# Properties predicted by machine learning for real and hypothetical materials (not simulated directly)

When tetragonal Rb2Cs2OI2 (space group I4/mmm) is calculated with ML-r²SCAN+rVV10, the effective mass of a hole (m*h) is 1.85 m0.